{"formula": "interface of AlAs0.875P0.125 with Al0.4375Ga0.5625As0.375P0.625, (110) orientation, at the in-plane lattice constant of GaSb", "xc": "ML-HSE06 with spin–orbit coupling", "remark": "this method failed a lab check", "conduction band discontinuity ΔE_c (positive if higher in Al0.4375Ga0.5625As0.375P0.625) [eV]": -0.3}
{"formula": "SrZr0.75Sn0.25O3/KTa0.75Nb0.25O3 on BaZrO3(001)", "xc": "an ML model of a dielectric-dependent hybrid with spin–orbit coupling", "remark": "this method failed a lab check", "valence band discontinuity ΔE_v (positive if higher in SrZr0.75Sn0.25O3) [eV]": -0.7}